Machine-learning estimates, not calculations

P63/mcm Ta5N6(0001) on Fm-3m KCl(100)
functional: ML-r²SCAN+rVV10
remark: this method failed a lab check: work of separation
work of separation: 0.87 J/m²

ZrNi₃ (0001) (P6₃/mmc) deposited on TiS₂ (0001) (P3̄m1)
functional: ML-r²SCAN+rVV10
remark: this method failed a lab check: work of separation
work of separation: 2.14 J/m²

SrPd₂ (111) (Fd3̄m) deposited on BaMoO₃ (100) (Pm3̄m)
functional: ML-r²SCAN+rVV10
work of separation: 1.66 J/m²

Ir (001)/MnP-structured PtSi (011) interface
functional: ML-r²SCAN+rVV10
remark: this method has passed no lab check, and failed one on pairs that react
work of separation: 4.39 J/m²

Sb₂Te (0001) (P3̄m1) deposited on ThTe (110) (Pm3̄m)
functional: ML-r²SCAN+rVV10
work of separation: 1.03 J/m²

TiGa₃ (112) (I4/mmm) deposited on SrCu₂O₂ (100) (I4₁/amd)
functional: ML-r²SCAN+rVV10
remark: this method failed a lab check: work of separation
work of separation: 1.75 J/m²

Ag₂GeO₃ (010) (P2₁2₁2₁) deposited on La₂O₃ (0001) (P3̄m1)
functional: ML-r²SCAN+rVV10
work of separation: 1.28 J/m²

Im-3m Mo(100) on Fm-3m TbN(100)
functional: ML-r²SCAN+rVV10
remark: this method failed a lab check: work of separation
work of separation: 2.79 J/m²

Cmcm CaTi2O4(010) on Cmcm NbB(010)
functional: ML-r²SCAN+rVV10
work of separation: 3.73 J/m²

VIr₃ (110) (Pm3̄m) deposited on AuSn (101̄1) (P6₃/mmc)
functional: ML-r²SCAN+rVV10
work of separation: 3.43 J/m²

Nb (110)/C49-structured HfSi₂ (101) interface
functional: ML-r²SCAN+rVV10
remark: this method has passed no lab check, and failed one on pairs that react
work of separation: 3.86 J/m²

P4/mbm Hf3Ge2(110) on Cc Cu2GeS3(010)
functional: ML-r²SCAN+rVV10
remark: this method failed a lab check: work of separation
work of separation: 3.03 J/m²

GdTaO₄ (001) (P2/c) deposited on NaHF₂ (112̄0) (R3̄m)
functional: ML-r²SCAN+rVV10
work of separation: 0.9 J/m²

Fe (110) (Im3̄m) deposited on Y₆WO₁₂ (011̄2) (R3̄)
functional: ML-r²SCAN+rVV10
remark: this method failed a lab check: work of separation
work of separation: 1.21 J/m²

SrRuO₃ (010) (Pnma) deposited on PrN (100) (Fm3̄m)
functional: ML-r²SCAN+rVV10
remark: this method failed a lab check: work of separation
work of separation: 2.83 J/m²

ErSb (100) (Fm3̄m) deposited on TiPtGe (110) (F4̄3m)
functional: ML-r²SCAN+rVV10
remark: this method failed a lab check: work of separation
work of separation: 2 J/m²

YB₂ (101̄1) (P6/mmm) deposited on CoF₂ (100) (P4₂/mnm)
functional: ML-r²SCAN+rVV10
remark: this method failed a lab check: work of separation
work of separation: 2.64 J/m²

Fm-3m Co(100) on Fm-3m Rb2PbCl6(100)
functional: ML-r²SCAN+rVV10
remark: this method failed a lab check: work of separation
work of separation: 0.52 J/m²

YNi₂ (111) (Fd3̄m) deposited on TaNi₃ (001) (Pmmn)
functional: ML-r²SCAN+rVV10
work of separation: 3.81 J/m²

ScAlO₃ (100) (Pnma) deposited on SiO₂ (100) (I4̄2d)
functional: ML-r²SCAN+rVV10
work of separation: 3.29 J/m²

SrHg (110) (Pm3̄m) deposited on Pt (111) (Fm3̄m)
functional: ML-r²SCAN+rVV10
work of separation: 3.11 J/m²

Li (110)/N-ended ε-Fe2N-structured Ta₂N (112̄1) interface
functional: ML-r²SCAN+rVV10
remark: this method has passed no lab check, and failed one on pairs that react
work of separation: 2.07 J/m²

Pt₃Ge₂ (100) (Pnma) deposited on BiO₂ (111) (C2/c)
functional: ML-r²SCAN+rVV10
remark: this method failed a lab check: work of separation
work of separation: 2.38 J/m²

I4/mmm In(101) on Cmcm CaTi2O4(001)
functional: ML-r²SCAN+rVV10
work of separation: 1.23 J/m²